amorphous Ga48In36Zn9S7 oxide by ML-r²SCAN+rVV10 (remark: a learned potential made the glass) → Young's modulus 104 GPa